Provenance: each value below was estimated by a machine-learned model emulating the named method, and none was calculated or measured. Some random noise has been added.

Estimated interfacial segregation energy for the HfZn₂/Si(110) interface with substitutional In (remark: an idealized interface) (estimated r2SCAN meta-GGA): -1.5 eV.
System: an extra Li atom between lattice sites at the interface of Si(111) with an overlayer of Re (remark: an idealized interface); functional: estimated r2SCAN meta-GGA; interface segregation energy (referenced to the dopant inside the semiconductor, negative if the best interface site attracts it): 0.0 eV.
Within the estimated r2SCAN meta-GGA approximation, the interfacial segregation energy (energy at the preferred interface site, taking the semiconductor interior as zero) for one Zn atom in an interstitial position at the interface that Ge(110) forms with CaSi (CrB type) (remark: an idealized interface) takes the value about -1.3 eV.
Next is Ge at a site normally held by Si at the interface of PdGe (MnP type) on Si(111) (remark: an idealized interface), where estimated r2SCAN meta-GGA puts the energy of segregation (dopant at the optimal interface site minus dopant in the semiconductor) at about 0.2 eV.
Method: estimated r2SCAN meta-GGA; property: interfacial dopant segregation energy; structure: Ga occupying one Ge site at the interface of Ge(110) with an overlayer of Sr₅Ge₃ (relaxed from COD 8101451) (remark: an idealized interface); value: -0.2 eV.
The interface segregation energy (referenced to the dopant inside the semiconductor, negative if the best interface site attracts it) obtained with estimated r2SCAN meta-GGA for interstitial Ru placed at the WSi₂-on-Ge(001) interface (remark: an idealized interface) is -2.72 eV.
The estimated r2SCAN meta-GGA functional places the bulk-to-interface transfer energy (dopant energy at the best interface site minus that in the semiconductor) for interstitial Pt in the interfacial region of Al₀.₅Ca₀.₅O₀.₉₁N₀.₂₃/Si₃Ge(001) (remark: an idealized interface; a learned potential made the glass) at about -0.89 eV.
For a system consisting of one S atom in an interstitial position placed at the TiAl₂-on-Si(001) interface (remark: an idealized interface), the estimated r2SCAN meta-GGA dopant segregation energy (best interface site relative to the semiconductor interior, negative if the interface is preferred) is -2.8 eV.
Q: What is the estimated r2SCAN meta-GGA interface segregation energy for one Nb atom in an interstitial position at the junction of PtIn₂ and Ge(110) (remark: an idealized interface)? A: about -2.7 eV.
Estimated r2SCAN meta-GGA puts the dopant segregation energy (best interface site relative to the semiconductor interior, negative if the interface is preferred) for an interstitial Sc atom located at the Si(111)/Fe₃Si boundary (remark: an idealized interface) at about -2.4 eV.
Checked the estimated r2SCAN meta-GGA interfacial dopant segregation energy for the Au_i defect at the interface of NbPt₂ (relaxed from COD 1523673) on Si(111) (remark: an idealized interface) and got -2.1 eV.
If estimated r2SCAN meta-GGA is used for a single Sn atom replacing Si at the interface of Si(111) with an overlayer of CaGe₂ (remark: an idealized interface), the resulting segregation energy (best interface site versus semiconductor bulk, negative values favour pile-up) is -0.4 eV.
